A machine-learned model estimated all of the following values to approximate the stated functional; they are not calculations or measurements. Some random noise has been added.

Checked the ML-predicted HSE06 attachment energy (one extra neutral interstitial joining a neutral cluster, positive if bound) for Ge (Fd-3m) containing the O interstitial attached to a complex of one vacancy and three N on adjoining lattice sites and got 0.62 eV.
Evaluating the overall binding energy for the vacancy-dopant cluster AsSeV in silicon (remark: all defects neutral) with ML-predicted HSE06 gives 4.7 eV.
For substitutional Zn on the Ge site at the interface that Ge(001) forms with W (bcc) (remark: an idealized interface), the bulk-to-interface segregation energy at the ML-predicted r2SCAN level of theory is -0.6 eV.
For a system consisting of a defect pair in hexagonal La2O3 with Te on the O sublattice next to a single F interstitial, the ML-predicted HSE06 neutral complex binding energy is -0.87 eV.
Method: ML-predicted r2SCAN+rVV10; property: relaxed adhesion energy (work per area to split the interface, minimized over which surface keeps the impurity); structure: Cd(0001) on Ti2N(110) (anti-rutile structure) with 3.6 atoms of O per square nanometre where the two meet (remark: this method has passed no lab check, and failed one on pairs that react); value: 1.5 J/m².
With exchange and correlation described by ML-predicted HSE06, the neutral binding energy (referenced to the two isolated neutral defects, positive if pairing is favoured) for an extra Na atom between lattice sites immediately neighbouring substitutional Bi on the As site in zinc-blende BAs is 0.5 eV.
For the interstitial trapping energy of an interstitial vanadium atom added to a monovacancy with four Ga substituted in its first shell in germanium (remark: all defects neutral), ML-predicted HSE06 yields 2.58 eV.
If you need the relaxed work of separation (cost per unit area of detaching the film, with the impurity on the more favourable face) for the Co(0001)/Pt-ended PtCoO2(0001) (delafossite structure) boundary decorated with Zr at 0.56 monolayer coverage (remark: this method has passed no lab check, and failed one on pairs that react), ML-predicted r2SCAN+rVV10 gives 5.4 J/m2.
With exchange and correlation described by ML-predicted HSE06, the pair stabilization energy (energy saved by combining two neutral defects into a neutral complex) for the nearest-neighbour pair of an extra Sc atom between lattice sites and In on the Si sublattice in SiGe, ordered as zinc blende (the real alloy is random) is 1.53 eV.
The ML-predicted r2SCAN value of the segregation energy for an extra S atom between lattice sites placed at the Ta-on-Si(110) interface (remark: an idealized interface) is -3.1 eV.
ML-predicted HSE06 puts the binding energy (neutral pair relative to its separate neutral parts, positive if bound) for interstitial Cr immediately neighbouring an interstitial Ru atom in bulk hexagonal BN at 1.37 eV.
The relaxed work of separation (cost per unit area of detaching the film, with the impurity on the more favourable face) obtained with ML-predicted r2SCAN for Pb(111) on Nb-ended aluminium diboride-type NbB2(0001) with B at a dose of 8.0e14 cm^-2 where the two meet (remark: not checked against measurements) is 1.4 J/m².
What does ML-predicted r2SCAN give for the best-site segregation energy of an interface between NbS and Si(001) containing C at an interstitial site (remark: an idealized interface)? -2.11 eV.
Density functional theory with ML-predicted HSE06 puts the overall cluster binding energy (all species neutral, positive when more stable than the fully separated parts) for a complex of one vacancy and two Be and two N on adjoining lattice sites in silicon at 7.9 eV.
Based on ML-predicted r2SCAN+rVV10, the relaxed separation energy per unit area for Al(111) on FeB-type ZrSi(210) with S impurities at 6.4e14 cm⁻² between them (remark: this method has passed no lab check, and failed one on pairs that react) is estimated at about 0.9 J/m2.
